At the ML-r2SCAN with HSE06 band edges level, NbNi3 on Si(001), with segregated W (remark: this method failed a lab check) shows an electron barrier of 0.52 eV. At the ML-r2SCAN+rVV10 with HSE06 band edges level, In on Cd's site in Cu2CdGeTe4 in I-42m (remark: further charges may be stable) shows a transition level above valence band (+1/0) of 0.68 eV. At the ML model of a learned potential level, a-GeSbSeS (atomic ratio Ge:Sb:Se:S = 19:10:39:32) shows a density of 3.63 g/cm³. At the ML-r2SCAN+rVV10 level, BaAl$_{2}$Te$_{4}$(011) in Cccm shows an ionization potential of 5.80 eV. According to ML-r²SCAN, Sc$_{6}$Ti$_{3}$B$_{2}$C$_{2}$S$_{4}$ in P2$_{1}$/m has a plasma frequency of 2.27 eV. According to ML-r²SCAN, P4H21C27I3N2O3 in P-1 has a static dielectric constant of 4.12. At the ML-r²SCAN level, a-Mg$_{19.7}$Si$_{17.1}$Sr$_{6}$O$_{51.4}$N$_{5.7}$ (remark: a learned potential made the glass) shows a formation energy of -2.80 eV/atom. According to ML-r2SCAN+rVV10 with HSE06 band edges, monolayer WSSe (S side down) on Rh(110) (remark: this method failed a lab check) has an electron barrier of 0.77 eV. At the ML-r2SCAN+rVV10 level, ZnAl$_{2}$O$_{4}$(001) with a Bi(0001) overlayer (remark: this method failed a lab check) shows a work of separation of 0.36 J/m². At the ML-r²SCAN level, a neutral Co vacancy in CoNiSi in Pnma (Co-rich) shows a formation energy of 0.91 eV. According to ML-HSE, MgVCd$_{2}$Se$_{4}$O$_{14}$ in P2$_{1}$/c has an electronic permittivity of 3.31. According to ML-r2SCAN+rVV10, a-Ti$_{27.5}$Lu$_{12.9}$O$_{29.8}$N$_{29.8}$ (remark: a learned potential made the glass) has a formation energy of -2.54 eV/atom. According to ML-r²SCAN, ZnInPTe(11$\bar{2}$0) in R3m has an ionization potential of 5.39 eV. According to ML-r2SCAN+rVV10 with HSE06 band edges, Pd$_{13}$Te$_{3}$(100)/cubic C(100) (remark: this method failed a lab check) has an electron barrier of 4.18 eV. At the ML-r²SCAN level, In$_{4}$ZrCu$_{5}$ in P4/mmm shows a predicted band gap of 0.00 eV. According to ML-r2SCAN with HSE06 band edges, interstitial Hf in PbHfGe2O7 in C2 (in the growth that favours it most) (remark: further charges may be stable) has a formation energy with Fermi level in mid gap of 3.81 eV. According to ML-r2SCAN+rVV10 with HSE06 band edges, Pm-3m KZnF3(110) on Fd-3m ZnAl2O4(110) has a valence offset (film less substrate) of -1.55 eV. At the ML-r2SCAN+rVV10 level, Ta$_{4}$AgMoS$_{4}$ in Cm (remark: without LO-TO splitting) shows a highest zone-center phonon frequency of 413 cm⁻¹. According to an ML model of the study of adsorption in HSE06+D4 (starting from r2SCAN's structures), Cu2HgSnTe4(310) in #121 has an adsorption energy of N by HSE06+D4 of 1.95 eV. At the ML-r²SCAN level, Pd$_{5}$ZnInSi$_{2}$ in Pm shows a bulk modulus of 147 GPa. At the ML-r2SCAN+rVV10 level, a-KGaAsSe (atomic ratio K:Ga:As:Se = 31:11:23:35) (remark: a learned potential made the glass) shows a density of 4.12 g/cm³. At the ML-r²SCAN level, crystalline MoNb deposited on Al$_{2}$O$_{3}$ (remark: a learned potential made the glass; this method failed a lab check) shows an effective work function of 4.11 eV. At the ML-r2SCAN+rVV10 level, double-layer CdBr$_{2}$ (remark: this method failed a lab check) shows a work of separation of 0.185 J/m². According to ML-r2SCAN+rVV10, Na$_{3}$GaSb$_{2}$ in Ibam has a hole mass of 0.67 m_e. According to ML-r2SCAN with HSE06 band edges, Si(001) covered by CoIn$_{2}$ (remark: this method failed a lab check) has an electron barrier of 0.56 eV. According to ML-r²SCAN, KOsBeH$_{7}$ in P$\bar{1}$ has a formation energy of -0.24 eV per atom. At the ML-r²SCAN level, KNa3Nb2SbAsO12 in C2/m shows a shear modulus of 84 GPa. At the ML-r²SCAN level, a $\mathrm{V_{Cu}}^{0}$ center in CuPSe in Pnma (Cu-rich) shows a formation energy of 0.32 eV. At the ML-HSE level, Ba$_{9}$Ra$_{4}$Sr$_{3}$O$_{16}$ in P$\bar{3}$ shows a predicted band gap of 3.54 eV. According to ML-r²SCAN, amorphous SiO$_{2}$/HfO$_{2}$ with a mixed-oxide dipole layer (75% Ac, 25% Be) (remark: a learned potential made the glass; this method failed a lab check; the HfO2 is largely crystalline) has a threshold shift of -0.493 V. According to ML-r2SCAN with hybrid band edges, the GaN/Pr$_{2}$Ge$_{2}$O$_{7}$ interface (remark: a learned potential made the glass; this method failed a lab check; 4f levels left out) has an electron barrier of 1.45 eV. At the ML-HSE level, Y3Ca3N5 in P63/mmc shows a formation energy of -1.25 eV per atom.